Surrogate-model predictions

wurtzite AlN (P63mc), W on Al's site next to Zr on Al's site by ML-estimated HSE → binding energy E_b (Fermi energy at the valence band edge, positive means attraction) -1.58 eV
zinc-blende gallium monophosphide, Te–C defect pair (Te_P–C_i) by ML-predicted HSE → binding energy E_b (Fermi energy at the conduction band edge, positive means attraction) 1.14 eV
beta-gallia, Na–vacancy defect pair (NaGa–VO) by ML-predicted HSE → binding energy E_b (Na_Ga²⁻ + V_O⁰ ⇌ (Na_Ga–V_O)²⁻, positive means attraction) 0.73 eV
ZnTe (F-43m), Fe on Zn's site next to a vacancy of Te by surrogate HSE → binding energy E_b (neutral defects, positive means attraction) 0.43 eV
CuAu-type InGaAs2, Ag–C defect pair (AgGa–CGa), compositionally ordered alloy by surrogate HSE → binding energy E_b (Ag_Ga¹⁻ + C_Ga¹⁺ ⇌ (Ag_Ga–C_Ga)⁰, positive means attraction) 0.65 eV
rutile (titanium(IV) oxide), N–H defect pair (N_O–H_i) by surrogate HSE → binding energy E_b (N_O¹⁻ + H_i¹⁺ ⇌ (N_O–H_i)⁰, positive means attraction) 0.39 eV
wurtzite GaN (P63mc), Be on Ga's site next to interstitial Fe by ML-estimated HSE → binding energy E_b (Be_Ga⁰ + Fe_i²⁺ ⇌ (Be_Ga–Fe_i)²⁺, positive means attraction) 2.07 eV
orthorhombic hafnium dioxide (Pca2_1, No. 29), As–vacancy defect pair (AsHf–VO) by estimated HSE → binding energy E_b (Fermi energy at mid-gap, positive means attraction) 1.01 eV